Machine-learning estimates, not calculations

Li$_{2}$O(111) (Fm-3m) on a K$_{2}$Te(110) (Fm-3m) substrate by estimated r2SCAN+rVV10 -> W$_{sep}$ 0.28 J/m²
Co$_{3}$O$_{4}$(100) (Fd-3m) on a ZrOS(100) (P2$_{1}$3) substrate by estimated r2SCAN+rVV10 -> W$_{sep}$ 3.02 J/m²
Cmcm ZrSi(010) on C2/m Hf2Te(001) by estimated r2SCAN+rVV10 -> W$_{sep}$ 1.55 J/m²
B$_{13}$C$_{2}$(0001) (R-3m) on a Ba$_{2}$MgWO$_{6}$(111) (Fm-3m) substrate by estimated r2SCAN+rVV10 (remark: this method failed a lab check: work of separation) -> W$_{sep}$ 3.4 J/m²
PaIr$_{3}$(100) (Pm-3m) on a BaCl$_{2}$(001) (Pnma) substrate by estimated r2SCAN+rVV10 (remark: this method failed a lab check: work of separation) -> W$_{sep}$ 0.96 J/m²
MoGe$_{2}$(001) (Pnma) on a NbGa$_{3}$(112) (I4/mmm) substrate by estimated r2SCAN+rVV10 -> W$_{sep}$ 2.96 J/m²
NbAs(001) (I4$_{1}$md) on a La$_{3}$TaO$_{7}$(110) (Cmcm) substrate by estimated r2SCAN+rVV10 (remark: this method failed a lab check: work of separation) -> W$_{sep}$ 1.97 J/m²
YCu$_{5}$(10-10) (P6/mmm) on a Nb$_{5}$B$_{6}$(010) (Cmmm) substrate by estimated r2SCAN+rVV10 -> W$_{sep}$ 3.84 J/m²